crystal; theory; remark; formation energy relative to the pure elements [eV atom⁻¹]
amorphous Mg20Ta42Se38; ML-r2SCAN+rVV10; a learned potential made the glass; -0.63
amorphous Pt67Fe15Sc18; ML-r2SCAN meta-GGA; a learned potential made the glass; -0.69
amorphous Hf70Ni21Si9 oxide; ML-r2SCAN+rVV10; a learned potential made the glass; -3.39
amorphous Ta0.72Si0.16Al0.12O2.3; ML-r2SCAN+rVV10; a learned potential made the glass; -3.02
amorphous Fe46Co26B28; ML-r2SCAN meta-GGA; a learned potential made the glass; -0.02
amorphous Zr0.55Ti0.33Ni0.12; ML-r2SCAN meta-GGA; a learned potential made the glass; 0.03
amorphous Sb0.68Te0.16S0.12Si0.04; ML-r2SCAN+rVV10; a learned potential made the glass; 0.03
amorphous Co0.68C0.26H0.06 (2.305 g/cm3); ML-r2SCAN+rVV10; a learned potential made the glass; 0.39